Machine-learning estimates, not calculations

Within surrogate r2SCAN+rVV10, BiFeO3(11-20) [R3c] deposited on Bi2SiO5(110) [Cmc21] is found to have a work of separation of 1.2 J/m^2. Within surrogate r2SCAN+rVV10, P-4m2 AlInP2(100) [zincblende (110)] on C2/c ZrMo2O8(001) is found to have a work of separation of 0.8 J/m^2. Within surrogate r2SCAN+rVV10, Ag2F(01-11) [P-3m1] deposited on PdF4(110) [Fdd2] (remark: this method failed a lab check: work of separation) is found to have a work of separation of 1.4 J/m^2. Within surrogate r2SCAN+rVV10, Ca3BiN(100) [Pm-3m] deposited on Ar(111) [Fm-3m] is found to have a work of separation of 0.1 J/m^2. Within surrogate r2SCAN+rVV10, CaMgC2O6(10-11) [R-3] deposited on ZnPtF6(01-12) [R-3] is found to have a work of separation of 0.7 J/m^2. CoSi2(111) [Fm-3m] deposited on Na3P(10-10) [P63/mmc] was studied in surrogate r2SCAN+rVV10 (remark: this method failed a lab check: work of separation), where its work of separation equals 1.1 J/m^2. Ga4GeO8(20-1) [C2/m] deposited on CdTe(111)B [F-43m] was studied in surrogate r2SCAN+rVV10, where its work of separation equals 0.4 J/m^2. Within surrogate r2SCAN+rVV10, I4/mcm Pt3Ge(101) on I4/mcm Mo5Ge3(110) is found to have a work of separation of 3.8 J/m^2. Co2FeAl(111) [Fm-3m] deposited on BaSrTi2O6(110) [I4mm] [perovskite (100)] was studied in surrogate r2SCAN+rVV10 (remark: this method failed a lab check: work of separation), where its work of separation equals 1.9 J/m^2. Ti8C5(0001) [R-3m] deposited on NdB6(111) [Pm-3m] was studied in surrogate r2SCAN+rVV10, where its work of separation equals 4 J/m^2. Within surrogate r2SCAN+rVV10, HfO2(001) [P42/nmc] deposited on WS2(0001) [P63/mmc] is found to have a work of separation of 0.4 J/m^2. Within surrogate r2SCAN+rVV10, HfRu(110) [Pm-3m] deposited on Ta(100) [Im-3m] is found to have a work of separation of 4.2 J/m^2. Within surrogate r2SCAN+rVV10, TmAu(100) [Pm-3m] deposited on WB(001) [I41/amd] is found to have a work of separation of 3.6 J/m^2. the MoN(10−11)/Ce(111) interface was studied in surrogate r2SCAN+rVV10 (remark: this method has passed no lab check, and failed one on pairs that react), where its work of separation equals 3.4 J/m^2. Within surrogate r2SCAN+rVV10, Pt2Si(100) [I4/mmm] deposited on RbSmO2(10-11) [R-3m] (remark: this method failed a lab check: work of separation) is found to have a work of separation of 0.6 J/m^2. Fm-3m NaBr(100) on P42/nmc ZrO2(100) was studied in surrogate r2SCAN+rVV10, where its work of separation equals 0.6 J/m^2. HoS(100) [Fm-3m] deposited on PrMg2(100) [Fd-3m] was studied in surrogate r2SCAN+rVV10, where its work of separation equals 1.3 J/m^2. PtSn(10-10) [P63/mmc] deposited on NdGa2(10-11) [P6/mmm] was studied in surrogate r2SCAN+rVV10, where its work of separation equals 1.9 J/m^2. Within surrogate r2SCAN+rVV10, Ti6O(0001) [P-31c] deposited on PbS(100) [Fm-3m] (remark: this method failed a lab check: work of separation) is found to have a work of separation of 2.9 J/m^2. Within surrogate r2SCAN+rVV10, I4/mcm Nb5Ge3(211) on Pm-3m TbHg(100) is found to have a work of separation of 3.1 J/m^2. Within surrogate r2SCAN+rVV10, P4/nmm TaMoN(001) on Im-3m Ta(110) is found to have a work of separation of 2.9 J/m^2. Within surrogate r2SCAN+rVV10, BaNb7O9(001) [P4/mmm] deposited on InAs(110) [F-43m] (remark: this method failed a lab check: work of separation) is found to have a work of separation of 0.7 J/m^2. Within surrogate r2SCAN+rVV10, ZrRu(100) [Pm-3m] deposited on LuMg(110) [Pm-3m] is found to have a work of separation of 4.4 J/m^2. TiRu(111) [Pm-3m] deposited on TaGe2(0001) [P6222] was studied in surrogate r2SCAN+rVV10, where its work of separation equals 4.3 J/m^2. RbTbS2(10-14) [R-3m] deposited on BaCu4S3(011) [Cmcm] was studied in surrogate r2SCAN+rVV10, where its work of separation equals 0.8 J/m^2. Within surrogate r2SCAN+rVV10, Nb3Sn(111) [Pm-3n] deposited on Li2CeP2(0001) [P-3m1] (remark: this method failed a lab check: work of separation) is found to have a work of separation of 2.3 J/m^2. Within surrogate r2SCAN+rVV10, PtCoO2(11-20) [R-3m] deposited on Ca2GeO4(101) [Pnma] (remark: this method failed a lab check: work of separation) is found to have a work of separation of 1.5 J/m^2. Within surrogate r2SCAN+rVV10, YB12(111) [Fm-3m] deposited on Li2CN2(101) [I4/mmm] (remark: this method failed a lab check: work of separation) is found to have a work of separation of 0.6 J/m^2. Within surrogate r2SCAN+rVV10, the MgF2(110)/Au(111) interface (remark: this method failed a lab check: a work of adhesion's change between two substrates) is found to have a work of separation of 0.4 J/m^2. PdCoO2(01-12) [R-3m] deposited on AgGaTe2(101) [I-42d] was studied in surrogate r2SCAN+rVV10 (remark: this method failed a lab check: work of separation), where its work of separation equals 0.8 J/m^2. Within surrogate r2SCAN+rVV10, Ba3SnO(100) [Pm-3m] deposited on Zr5Si3(10-10) [P63/mcm] is found to have a work of separation of 1.8 J/m^2. the Ca-terminated CaZrO3(010)/Au(111) interface was studied in surrogate r2SCAN+rVV10 (remark: this method failed a lab check: a work of adhesion's change between two substrates), where its work of separation equals 1 J/m^2.